Sm2GeO4Te [Pbcm] / ML-r²SCAN (remark: 4f levels left out) / estimated hydrostatic deformation potential of the gap (dE_g/dlnV): -1.44 eV